| compound | method | remark | highest-frequency Γ mode without LO–TO splitting [1/cm] |
|---|---|---|---|
| narsarsukite (TiNa2Si4O11) | ML-DFT-r2SCAN | without LO-TO splitting | 1150 |